Estimated by a model fitted to DFT

We ran ML-estimated HSE06 on the Mn_Ge-Ni_Ge complex in rutile GeO2 (P42/mnm) (remark: shallow levels aren't counted) and found that its 0/-1 charge-state transition energy above the VBM is 1.36 eV. We ran ML-estimated HSE06 on P on the In sublattice adjacent to the F interstitial in zinc-blende InP and found that its fixed-charge binding energy for P_In(+2) + F_i(-1) → P_In–F_i(+1) is 0.91 eV. When a complex of Cl at a N site and Zr replacing an Al atom in wurtzite AlN is calculated with ML-predicted HSE06 (remark: shallow levels aren't counted), the transition level for 0/-1 relative to the VBM is 5.32 eV. When a complex of the Cl interstitial and the H_i defect at nearest-neighbour separation in BN (F-43m) is calculated with ML-HSE06 (remark: shallow levels aren't counted), the +1/0 level, VBM-referenced is 2.63 eV. When interstitial O beside Cl on the N site in α-GaN is calculated with ML-HSE06 (remark: shallow levels aren't counted), the energy of the +2/0 transition below the conduction band bottom is 1.79 eV. We ran surrogate HSE06 on Ga at an O site paired with Sn replacing a Cu atom in cuprite Cu2O and found that its neutral complex dissociation energy is 2.77 eV. We ran surrogate HSE06 on Mg on the Hf site beside Ca on the Hf site in polar orthorhombic HfO2 and found that its defect-pair binding energy for Ca_Hf(0) + Mg_Hf(0) → Ca_Hf–Mg_Hf(0) is 1.32 eV. We ran ML-r2SCAN on interstitially diffusing Hf with charge +4 in ZrSiO4 (I41/amd) (zircon-type) and found that its energy barrier for diffusion (excluding formation) is 1.14 eV. We ran ML-HSE06 on the nearest-neighbour configuration of Sb on the Hf sublattice and one Sb atom in place of a host Hf atom in Hf0.5Zr0.5O2 in hafnia's polar orthorhombic form, with Hf and Zr in alternate (001) planes (remark: shallow levels aren't counted) and found that its +2/0 thermodynamic level (from VBM) is 3.74 eV. When interstitial C next to interstitial Fe in diamond-cubic Ge is calculated with ML-predicted HSE06, the binding energy at E_F = mid-gap is 1.12 eV. When the N_Ge-F_i complex in zinc-blende SiGe (F-43m) (an ordered alloy) is calculated with ML-HSE06, the fixed-charge binding energy (q = 0) is 1.33 eV. When substitutional Ta on the Ti sublattice beside a Ge atom occupying a Ti site in tetragonal SrTiO3 (I4/mcm) is calculated with ML-predicted HSE06, the equilibrium binding energy at the host's own trapped hole's level is -0.11 eV. When interstitial B atoms, q = -1 in GaSb (F-43m) (zinc-blende) is calculated with ML-predicted HSE06, the kinetic barrier to long-range diffusion is 0.8 eV. We ran ML-predicted HSE06 on the Mg_Sn-Zn_Sn pair in rutile SnO2 and found that its binding energy (attraction positive) for Mg_Sn(-1) + Zn_Sn(0) → Mg_Sn–Zn_Sn(-1) is 1.4 eV. When a nearest-neighbor pair of Zr replacing an Y atom and a Ta_Y substitution in cubic Y2O3 is calculated with estimated HSE06, the binding energy (attraction positive) for Ta_Y(+2) + Zr_Y(+1) → Ta_Y–Zr_Y(+3) is -0.25 eV. We ran ML-estimated HSE06 on interstitial O directly beside a vacancy left by a missing Al atom in alpha-Al2O3 and found that its pair binding energy at total charge -2 is 1.87 eV.